Learned estimates of DFT results:

LiDySe2O8 (No. 13), temperature: 300 K
functional: ML-r²SCAN
lattice thermal conductivity in 100 nm grains: 1.5 W/(m K)

Rb4Mg3F10 (No. 139), temperature: 300 K
functional: ML-r²SCAN
lattice thermal conductivity in 100 nm grains: 2.4 W/(m K)

ZnIn2TeS3 (No. 1), temperature: 300 K
functional: ML-r²SCAN
lattice thermal conductivity in 100 nm grains: 2.9 W/(m K)

ZnGe2P6PdPt2S4 (No. 227), temperature: 300 K
functional: ML-r2SCAN+rVV10
lattice thermal conductivity in 100 nm grains: 3.4 W/(m K)